Estimated by a model fitted to DFT

tetragonal MoSi2(101) on top of orthorhombic As2O5(101) | ML-predicted r²SCAN+rVV10 (remark: this method failed a lab check: work of separation) | ideal work of separation: 2.83 J m-2
orthorhombic Co2Si(100) on top of bcc Na(110) | ML-predicted r²SCAN+rVV10 | ideal work of separation: 1.64 J m-2
Si-ended caesium chloride-structured RuSi(111) covered by Ni(001) | ML-predicted r²SCAN+rVV10 (remark: this method has passed no lab check, and failed one on pairs that react) | ideal work of separation: 4.21 J m-2
β′-TaRu(110) on top of tetragonal BaNb4O6(001) | ML-predicted r²SCAN+rVV10 | ideal work of separation: 2.39 J m-2
P4/nmm BaHI(001) on Fm-3m BaSe(100) | ML-predicted r²SCAN+rVV10 | ideal work of separation: 0.34 J m-2
C-ended antiperovskite-structured Ti3AlC(001) covered by Pt(111) | ML-predicted r²SCAN+rVV10 (remark: this method has passed no lab check, and failed one on pairs that react) | ideal work of separation: 4.73 J m-2
trirutile Bi2MgO6(100) on top of trirutile ZnSb2O6(100) | ML-predicted r²SCAN+rVV10 | ideal work of separation: 2.95 J m-2
R-3m Pt3Te4(0001) on I4/mmm Y2BiO2(101) | ML-predicted r²SCAN+rVV10 | ideal work of separation: 0.83 J m-2
Sc(0001) on N-ended TaN(0001) (tungsten carbide structure) | ML-predicted r²SCAN+rVV10 (remark: this method has passed no lab check, and failed one on pairs that react) | ideal work of separation: 7.25 J m-2
bcc Cr(110) on top of cubic TiW(110) [bcc (110)] | ML-predicted r²SCAN+rVV10 | ideal work of separation: 4.28 J m-2
sinoite-structured Si2N2O(010) covered by Al(001) | ML-predicted r²SCAN+rVV10 (remark: this method failed its lab check) | ideal work of separation: 1.76 J m-2
B2 TbMg(100) on top of monoclinic Ta2O5(110) | ML-predicted r²SCAN+rVV10 (remark: this method failed a lab check: work of separation) | ideal work of separation: 2.73 J m-2
P63mc CdS(10-10) on Fm-3m PbTe(100) | ML-predicted r²SCAN+rVV10 | ideal work of separation: 0.44 J m-2
pyrite-type PdSb2(110) on top of rhombohedral Y2C(0001) | ML-predicted r²SCAN+rVV10 | ideal work of separation: 2.62 J m-2
monoclinic V2Se9(110) on top of orthorhombic FeSe2(101) | ML-predicted r²SCAN+rVV10 | ideal work of separation: 0.82 J m-2
tetragonal CoGa3(100) on top of rock-salt GdSb(100) | ML-predicted r²SCAN+rVV10 | ideal work of separation: 1.59 J m-2